junction between ZnSeTe (Te fraction 0.5625) and In0.375Al0.625As0.625Sb0.375, pseudomorphic on GaSb(001) by ML-HSE06+SOC => estimated bandgap of ZnSe0.4375Te0.5625 1.54 eV
Al0.125Ga0.875As0.875Sb0.125/Al0.5625Ga0.4375As0.375P0.625 on In0.125Al0.875As(001) by ML-HSE06+SOC => estimated bandgap of Al0.125Ga0.875As0.875Sb0.125 1.16 eV
junction between InGaAs (In fraction 0.25) and CdSSe (Se fraction 0.4375), pseudomorphic on InP(110) by ML-HSE06+SOC => estimated bandgap of In0.25Ga0.75As 0.549 eV
junction between InGaAs (In fraction 0.5625) and SiGe (Ge fraction 0.75), pseudomorphic on GaAs(001) by ML-HSE06+SOC => estimated bandgap of In0.5625Ga0.4375As 0.67 eV
junction between ZnCdS (Zn fraction 0.375) and In0.5Al0.5As0.625P0.375, pseudomorphic on GaAs(001) by ML-HSE06+SOC => estimated bandgap of Zn0.375Cd0.625S 2.40 eV
Ge0.875Sn0.125/Si0.03125Ge0.96875 on In0.125Ga0.875As(001) by ML-HSE06+SOC => estimated bandgap of Ge0.875Sn0.125 0.303 eV
junction between GeSn (Sn fraction 0.125) and SiGe (Ge fraction 0.375), pseudomorphic on Si0.75Ge0.25(001) by ML-HSE06+SOC => estimated bandgap of Ge0.875Sn0.125 0.242 eV
GaAs0.125Sb0.875/Cd0.1875Mg0.8125S0.75Te0.25 on InP(001) by ML-HSE06+SOC => estimated bandgap of GaAs0.125Sb0.875 0.66 eV